Estimates from a network trained on simulations for materials that may not exist

orthorhombic PrScO$_{3}$ (100)/orthorhombic Sr$_{3}$SiO (100); ML-r2SCAN+rVV10 (remark: this method failed a lab check); ideal work of separation 0.97 J/m^2
tetragonal AgGaTe$_{2}$ (101)/trigonal HfSe$_{2}$ (0001); ML-r2SCAN+rVV10 (remark: this method failed a lab check); ideal work of separation 0.18 J/m^2
orthorhombic Sr$_{2}$PdO$_{3}$ (001)/orthorhombic Cu$_{2}$ZnSiS$_{4}$ (110); ML-r2SCAN+rVV10 (remark: this method failed a lab check); ideal work of separation 0.65 J/m^2
hexagonal PtSn (10$\bar{1}$0)/rhombohedral B$_{6}$P (0001), lattice match 3; ML-r2SCAN+rVV10 (remark: this method failed a lab check); ideal work of separation 2.58 J/m^2
hexagonal Ti$_{2}$GaC (0001)/orthorhombic SrZnO$_{2}$ (001); ML-r2SCAN+rVV10 (remark: this method failed a lab check); ideal work of separation 3.43 J/m^2
hexagonal Ti (10$\bar{1}$1)/hexagonal NiAs (10$\bar{1}$1), lattice match 3; ML-r2SCAN+rVV10 (remark: this method failed a lab check); ideal work of separation 4.18 J/m^2
tetragonal RbAlF$_{4}$ (001)/tetragonal MgGeP$_{2}$ (001); ML-r2SCAN+rVV10 (remark: this method failed a lab check); ideal work of separation 0.12 J/m^2
hexagonal MoC (10$\bar{1}$1)/tetragonal Nb$_{5}$Se$_{4}$ (110); ML-r2SCAN+rVV10 (remark: this method failed a lab check); ideal work of separation 2.18 J/m^2
rhombohedral HgIn (01$\bar{1}$2)/hexagonal Pd$_{2}$Ge (11$\bar{2}$1); ML-r2SCAN+rVV10 (remark: this method failed a lab check); ideal work of separation 1.86 J/m^2
R-3c AlF3(0001) on Pnma Fe3C(110); ML-r2SCAN+rVV10 (remark: this method failed a lab check); ideal work of separation 1.33 J/m^2
orthorhombic YScO$_{3}$ (001)/cubic SrTiO$_{3}$ (100); ML-r2SCAN+rVV10 (remark: this method failed a lab check); ideal work of separation 2.28 J/m^2
P4/nmm ZrSiS(001) on Fm-3m MgO(100); ML-r2SCAN+rVV10 (remark: this method failed a lab check); ideal work of separation 0.39 J/m^2